Rough figures, taken from calculations and perturbed at random

According to approximate HSE06, B on Si's site next to Ge on Si's site in quartz (SiO2) (space group P3221) (remark: the host may rearrange around B_Si–Ge_Si(-3); some electrons of B_Si–Ge_Si(-3) may be the host's own; B_Si–Ge_Si(-3) may not be converged) has a -1/-3 thermodynamic level below the CBM of 0.38 eV.